- triclinic phosphoryl trifluoride (No. 2): ML-r²SCAN+rVV10 hole density of states mass 14 m_e
- Ti2VO4(AsO4) (I-4m2): ML-r2SCAN meta-GGA hole density of states mass 6 m_e
- tetragonal Y₄FeB₂RhO₁₂ (No. 129): ML-r²SCAN+U hole density of states mass 7 m_e
- triclinic In₂Te₄SO₁₄ (No. 2): ML-r2SCAN meta-GGA hole density of states mass 7 m_e
- monoclinic Ba₂AcRuO₆ (No. 12): ML-r2SCAN meta-GGA hole density of states mass 5 m_e
- cubic Sr₃LaAs₃ (No. 198): ML-r²SCAN+rVV10 hole density of states mass 0.9 m_e
- monoclinic Cd₁₁H₁₅Br₃O₆ (No. 15): ML-r²SCAN+rVV10 hole density of states mass 3.2 m_e
- LiNbFeGe (F-43m): ML-r2SCAN meta-GGA hole density of states mass 2.9 m_e